- Sr3CaPd8 in R3m: ML-r²SCAN interband contribution to ε_2 at 1.5 eV 30.2
- Au6Ge2Pd in C2/m: ML-r²SCAN interband contribution to ε_2 at 1.5 eV 29.4
- Y5NSn4 in P4/mmm: ML-r²SCAN interband contribution to ε_2 at 1.5 eV 20.0
- Pd5RhZn6 in Cmmm: ML-r²SCAN interband contribution to ε_2 at 1.5 eV 15.8
- La2Ir3CuAs4 in P-4m2: ML-r²SCAN interband contribution to ε_2 at 1.5 eV 15.0
- Hf2UAl3Pd5 in I-42d: ML-r²SCAN interband contribution to ε_2 at 1.5 eV 26.5
- Ta10Nb2Si5Ru4 in P-4m2: ML-r²SCAN interband contribution to ε_2 at 1.5 eV 35.0
- Te17S15 in Pm-3m: ML-r²SCAN interband contribution to ε_2 at 1.5 eV 5.92
- EuLu2Al11Cu4 in Pnnm: ML-r²SCAN interband contribution to ε_2 at 1.5 eV 30.8
- TbRh3Ga2 in P6/mmm: ML-r²SCAN interband contribution to ε_2 at 1.5 eV 22.1
- AlZn5Ga3Cu5Au6 in Pmma: ML-r²SCAN+rVV10 interband contribution to ε_2 at 1.5 eV 16.9
- ZnSr4 in Imm2: ML-r²SCAN interband contribution to ε_2 at 1.5 eV 11.3
- CaNi2Al2 in P4/nmm: ML-r²SCAN interband contribution to ε_2 at 1.5 eV 17.8
- NaAgIn2 in Cmmm: ML-r²SCAN interband contribution to ε_2 at 1.5 eV 25.7
- Zr3NiN in Cmcm: ML-r²SCAN interband contribution to ε_2 at 1.5 eV 26.3
- TaNb2B4 in Immm: ML-r²SCAN interband contribution to ε_2 at 1.5 eV 22.6
- Ca3Cu3Al8 in C2/m: ML-r²SCAN interband contribution to ε_2 at 1.5 eV 30.6
- Ti4CSe2N in R-3m: ML-r²SCAN interband contribution to ε_2 at 1.5 eV 20.6
- Ca7GeH2 in Fm-3m: ML-r²SCAN interband contribution to ε_2 at 1.5 eV 12.6
- Ba2Ni2Th in R-3m: ML-r²SCAN+rVV10 interband contribution to ε_2 at 1.5 eV 16.2
- Y2Cu2In in P4/mbm: ML-r²SCAN interband contribution to ε_2 at 1.5 eV 17.9
- Y2CuAuGe2 in P3m1: ML-r²SCAN interband contribution to ε_2 at 1.5 eV 26.7
- Ac4OZr2 in R-3m: ML-r²SCAN+rVV10 interband contribution to ε_2 at 1.5 eV 29.9
- Ba3Pd7Ni2 in R-3m: ML-r²SCAN interband contribution to ε_2 at 1.5 eV 24.4
- Mg6AlSn in P4/mmm: ML-r²SCAN interband contribution to ε_2 at 1.5 eV 42.3
- La4BiAsSe2 in P2/m: ML-r²SCAN+rVV10 interband contribution to ε_2 at 1.5 eV 1.70
- BaSr2PN in P4/mmm: ML-r²SCAN+rVV10 interband contribution to ε_2 at 1.5 eV 2.41
- PdYGa5 in P4/mmm: ML-r²SCAN interband contribution to ε_2 at 1.5 eV 28.0
- Mg5Zn2Au in Pbam: ML-r²SCAN interband contribution to ε_2 at 1.5 eV 29.6
- Zr3Os2RhGa3 in P-62m: ML-r²SCAN interband contribution to ε_2 at 1.5 eV 16.8
- SrSbP in P21/m: ML-r²SCAN+rVV10 interband contribution to ε_2 at 1.5 eV 16.8
- CaPd6 in P6_3/mmc: ML-r²SCAN interband contribution to ε_2 at 1.5 eV 24.3